CoSn(BO3)2 (space group R-3), 300 K / ML-r²SCAN+U / isotopically pure lattice thermal conductivity 15.8 W/(m K)
KIn(TeO3)BrCl (space group P21/c), temperature: 300 / ML-r²SCAN / mean lattice thermal conductivity with one isotope of each element at 300 K by the Boltzmann equation in r2SCAN 0.71 W/(m K)
Ca3Ga2P4 (space group R-3m), 300 K / ML-r²SCAN / isotopically pure lattice thermal conductivity 4.4 W/(m K)
Sr5ZnSn2As8 (space group C2) / ML-r²SCAN+rVV10 / mean lattice thermal conductivity with one isotope of each element at 300 K by the Boltzmann equation in r2SCAN 1.10 W/(m K)